| Compound | Space group | System | Method | Workfunction [eV] |
|---|---|---|---|---|
| Mo₂AuAl | I4/mmm, #139 | (1 1 0) facet | ML-r2SCAN | 4.59 |